Neural-network predictions.

With ML-HSE06, we obtain for Na₃TaO₄ (Pmn2₁) a formation energy per atom of -2.3 eV per atom.

Calculations on crystalline MoWC₂ on top of amorphous Al₂O₃, interfacial oxygen 7 nm⁻² with ML-r2SCAN (remark: a learned potential made the glass; this method failed a lab check) yield a WF_eff of 4.9 eV.

Calculations on platinum incorporated on the calcium sublattice in CaTaO₃F (P-1) with ML-HSE06 (remark: further charges may be stable) yield an ε(1+/0) − E_v of 2.3 eV.

Calculations on AgCdGaTe₃ (P4/n) with ML-r2SCAN yield an effective mass of holes of 0.6 mₑ.

With ML-r2SCAN, we obtain for the WRh₃/InGaP₂(001) interface an interfacial energy per unit area (γ_int) of 0.1 J/m^2.

With ML-r²SCAN+rVV10, we obtain for a neutral vacant tellurium site in KHoTe₂ (R-3m) (Te-rich) a ΔE_f of 4.5 eV.

With ML-r2SCAN, we obtain for BaRaSr₄V₄O₁₆ (I4₁/acd) (remark: without LO-TO splitting) a highest optical phonon frequency at Γ of 904 1/cm.

Calculations on the (100) surface of Mg5TeS4 (I-4m2) (from the bulk band edges) with ML-r²SCAN+rVV10 yield an ionization energy of 5.5 eV.

With ML-r2SCAN, we obtain for BeZn₄Se₆ (P-1) a predicted VBM–CBM gap of 1.5 eV.

Calculations on the interface of BaTiO₃ with SrZr₀.₂₅Sn₀.₇₅O₃, coherently strained to (001)-oriented Sr₀.₅Pb₀.₅Zr₀.₂₅Sn₀.₇₅O₃ with an ML model of a dielectric-dependent hybrid + SOC (remark: this method failed a lab check) yield an E_v(BaTiO₃) - E_v(SrZr₀.₂₅Sn₀.₇₅O₃) of 1.0 eV.

With ML-r²SCAN+U, we obtain for FeTa₄O₁₂ (P1) an effective mass of holes of 5 mₑ.

With ML-r2SCAN, we obtain for Ca3Mg12AlAg (Cmme) a predicted VBM–CBM gap of 0.0 eV.

With ML-HSE06 + SOC, we obtain for the interface of InAlAs (62.5% In) with In₀.₁₂₅Ga₀.₈₇₅As₀.₂₅P₀.₇₅, coherently strained to (001)-oriented InAs₀.₈₇₅P₀.₁₂₅ (remark: this method failed a lab check) an E_c(In₀.₁₂₅Ga₀.₈₇₅As₀.₂₅P₀.₇₅) - E_c(In₀.₆₂₅Al₀.₃₇₅As) of 0.0 eV.

With ML-HSE06 + SOC, we obtain for the interface of InAlAs (62.5% In) with InGaP (62.5% In), coherently strained to (110)-oriented GaAs (remark: this method failed a lab check) an E_c(In₀.₆₂₅Ga₀.₃₇₅P) - E_c(In₀.₆₂₅Al₀.₃₇₅As) of 0.2 eV.

Calculations on cubic ScAl₃(110) on cubic Rb₂O(111) with ML-r²SCAN+rVV10 with HSE06 band edges (remark: this method failed a lab check) yield a Schottky barrier to the conduction band of 1.2 eV.

Calculations on glassy silicon aluminum titanium oxide (Al/(Si+Al+Ti) = 0.26, Ti/(Si+Al+Ti) = 0.05) with ML-r²SCAN+rVV10 (remark: a learned potential made the glass) yield an elastic modulus (E) of 74 GPa.